Estimated by a model fitted to DFT

compound	theory	remark	result
P42/mcm AgTaF6(001) on P2/c ScTaO4(010)	estimated r²SCAN+rVV10	-	interface separation energy 1.01 J/m²
cubic Ca3SnO (100) with a cubic TaN (100) overlayer	estimated r²SCAN+rVV10	this method failed a lab check: work of separation	interface separation energy 0.87 J/m²
hexagonal Ti (0001) with a δ-TaNi3 (001) overlayer	estimated r²SCAN+rVV10	-	interface separation energy 5.09 J/m²
hexagonal TaB2 (10-12) with a hexagonal ZrB2 (10-11) overlayer	estimated r²SCAN+rVV10	-	interface separation energy 3.18 J/m²
cubic Laves phase LuIr2 (111) with a cubic LaCd (100) overlayer	estimated r²SCAN+rVV10	-	interface separation energy 3.69 J/m²
tetragonal NbP (001) with an orthorhombic PtSi (101) overlayer	estimated r²SCAN+rVV10	-	interface separation energy 3.94 J/m²
Fd-3m Si(111) on Fm-3m LuN(100)	estimated r²SCAN+rVV10	-	interface separation energy 1.77 J/m²
Al(001) on B-ended Mo2B(001) (CuAl2 structure)	estimated r²SCAN+rVV10	this method has passed no lab check, and failed one on pairs that react	work of interfacial separation per unit area 3.36 J/m²
cubic CeO2 (111) with an A15 Nb3Te (111) overlayer	estimated r²SCAN+rVV10	this method failed a lab check: work of separation	interface separation energy 2.51 J/m²
P6422 TaSi2(0001) on R-3c GaF3(0001)	estimated r²SCAN+rVV10	this method failed a lab check: work of separation	interface separation energy 2 J/m²
high-temperature hexagonal BaAl2O4 (0001) with a cubic TiRu (111) overlayer	estimated r²SCAN+rVV10	this method failed a lab check: work of separation	interface separation energy 2.23 J/m²
CrB-type TaB (001) with a face-centered cubic Rh (110) overlayer	estimated r²SCAN+rVV10	-	interface separation energy 5.77 J/m²
hexagonal Co (0001) with a hexagonal La (0001) overlayer	estimated r²SCAN+rVV10	-	interface separation energy 3.29 J/m²
cubic IrP3 (100) with a cubic CsF (100) overlayer	estimated r²SCAN+rVV10	-	interface separation energy 0.33 J/m²
Y(0001) on MgCO3(10−14) (calcite structure)	estimated r²SCAN+rVV10	this method failed a lab check: a work of adhesion's change between two substrates	work of interfacial separation per unit area 0.82 J/m²
R3m InSe(0001) on R-3m UO2F2(0001)	estimated r²SCAN+rVV10	-	interface separation energy 0.23 J/m²
tetragonal MnPd (110) with a hexagonal Ta2AlC (0001) overlayer	estimated r²SCAN+rVV10	-	interface separation energy 4.37 J/m²
TiO2 (112) (I4_1/amd) with a hexagonal close-packed Lu (10-10) overlayer	estimated r²SCAN+rVV10	this method failed a lab check: work of separation	interface separation energy 2.9 J/m²
C2/c BiO2(100) on R-3m CdCN2(11-20)	estimated r²SCAN+rVV10	-	interface separation energy 0.54 J/m²
P-6m2 NbN(10-10) on Cmcm NbB(001)	estimated r²SCAN+rVV10	-	interface separation energy 3.49 J/m²
La(001) on ZrO2(111) (baddeleyite structure)	estimated r²SCAN+rVV10	this method failed a lab check: a work of adhesion's change between two substrates	work of interfacial separation per unit area 1.42 J/m²
hexagonal FeSn (0001) with a cubic MgAu (110) overlayer	estimated r²SCAN+rVV10	-	interface separation energy 2.32 J/m²
CuZn (110)/scheelite-structured CaMoO4 (001)	estimated r²SCAN+rVV10	this method failed a lab check: a work of adhesion's change between two substrates	work of interfacial separation per unit area 0.49 J/m²
NiAl(110) on Sr-ended SrZrO3(010) (orthorhombic perovskite structure)	estimated r²SCAN+rVV10	this method failed a lab check: a work of adhesion's change between two substrates	work of interfacial separation per unit area 1.08 J/m²